Machine-learning estimates for materials that may not exist (not simulated directly)

1. orthorhombic AuCuP (Pnma), neutral copper vacancy (VCu), Cu-rich conditions: ML-r²SCAN formation energy 0.36 eV
2. VP2 (C2/m), neutral P vacancy, P-rich: ML-r²SCAN formation energy 2.18 eV
3. (112) triclinic Sr3Sn3Te2P6S14 surface (P-1), from the bulk band edges: ML-r2SCAN+rVV10 ionization energy 5.60 eV
4. (110) tetragonal SmZrPt6 surface (P4/mmm): ML-r²SCAN work function 4.25 eV